Estimated by a model fitted to DFT

Pd2B(101) (Pnnm)/Ag(111) (Fm-3m)
functional: ML-predicted r2SCAN+rVV10
interface separation energy: 2.39 J/m²

Cmmm Nb5B6(010) on P4/nmm BiOI(001)
functional: ML-predicted r2SCAN+rVV10
remark: this method failed a lab check: work of separation
interface separation energy: 1.04 J/m²

Ag(100) (Fm-3m)/AgAlS2(101) (I-42d)
functional: ML-predicted r2SCAN+rVV10
remark: this method failed a lab check: work of separation
interface separation energy: 1.2 J/m²

Ni3Sn4(001) (C2/m)/Y2BiO2(001) (I4/mmm)
functional: ML-predicted r2SCAN+rVV10
interface separation energy: 2.39 J/m²

Ta2Ni(110) (I4/mcm)/CoSi(100) (P2_13)
functional: ML-predicted r2SCAN+rVV10
interface separation energy: 5.09 J/m²

Ni3Sn4(100) (C2/m)/NdAlO3(01-12) (R-3c)
functional: ML-predicted r2SCAN+rVV10
remark: this method failed a lab check: work of separation
interface separation energy: 1.45 J/m²

Ni3C(01-12) (R-3c)/InI(010) (Cmcm)
functional: ML-predicted r2SCAN+rVV10
remark: this method failed a lab check: work of separation
interface separation energy: 2.07 J/m²

Ni3Sn4(20-1) (C2/m)/V(100) (Im-3m)
functional: ML-predicted r2SCAN+rVV10
interface separation energy: 3.62 J/m²

VP(10-10) (P6_3/mmc)/LaMg(110) (Pm-3m)
functional: ML-predicted r2SCAN+rVV10
interface separation energy: 2.45 J/m²

Pb(100) (Fm-3m)/SrMg2N2(10-11) (P-3m1)
functional: ML-predicted r2SCAN+rVV10
remark: this method failed a lab check: work of separation
interface separation energy: 0.69 J/m²

FeB(210) (Pnma)/NaBr(100) (Fm-3m)
functional: ML-predicted r2SCAN+rVV10
remark: this method failed a lab check: work of separation
interface separation energy: 0.55 J/m²

ZrSi2(001) (Cmcm)/SrIn2P2(0001) (P6_3/mmc)
functional: ML-predicted r2SCAN+rVV10
remark: this method failed a lab check: work of separation
interface separation energy: 1.61 J/m²

P42/mnm MgF2(101) on P42/mnm NiF2(101)
functional: ML-predicted r2SCAN+rVV10
interface separation energy: 2.06 J/m²

Ta(100) (Im-3m)/ZnSiN2(010) (Pna2_1)
functional: ML-predicted r2SCAN+rVV10
remark: this method failed a lab check: work of separation
interface separation energy: 3.14 J/m²

V3S(101) (I-42m)/B6O(10-11) (R-3m)
functional: ML-predicted r2SCAN+rVV10
remark: this method failed a lab check: work of separation
interface separation energy: 3.27 J/m²

CuI(100) (F-43m)/KAuO2(010) (Pmmm)
functional: ML-predicted r2SCAN+rVV10
interface separation energy: 0.27 J/m²

P-3m1 ZrTe2(0001) on Pm-3m FeCo(110)
functional: ML-predicted r2SCAN+rVV10
interface separation energy: 1.28 J/m²

Sr(111)/HfN(001) stack
functional: ML-predicted r2SCAN+rVV10
remark: this method has passed no lab check, and failed one on pairs that react
work of interfacial separation per unit area: 1.05 J/m²

Fm-3m Th(100) on Pnma TlAgTe(001)
functional: ML-predicted r2SCAN+rVV10
remark: this method failed a lab check: work of separation
interface separation energy: 1.71 J/m²

Li(110)/MgB-terminated MgB2(10−14) stack
functional: ML-predicted r2SCAN+rVV10
remark: this method has passed no lab check, and failed one on pairs that react
work of interfacial separation per unit area: 2.02 J/m²

Nb2AlC(0001) (P6_3/mmc)/TiB2(10-12) (P6/mmm)
functional: ML-predicted r2SCAN+rVV10
interface separation energy: 4.52 J/m²

InS(101) (Pnnm)/Al2O3(100) (C2/m)
functional: ML-predicted r2SCAN+rVV10
interface separation energy: 0.39 J/m²

SrPd5(10-10) (P6/mmm)/B6O(10-11) (R-3m)
functional: ML-predicted r2SCAN+rVV10
remark: this method failed a lab check: work of separation
interface separation energy: 3.05 J/m²

Pt2Ge3(100) (Pnma)/SrBiO3(10-1) (P2_1/c)
functional: ML-predicted r2SCAN+rVV10
remark: this method failed a lab check: work of separation
interface separation energy: 2.17 J/m²